{"formula": "a-Ge15As13Te21Se51 (at.%)", "xc": "ML-r2SCAN+D3", "remark": "a learned potential made the glass", "ΔEf [eV atom⁻¹]": -0.1}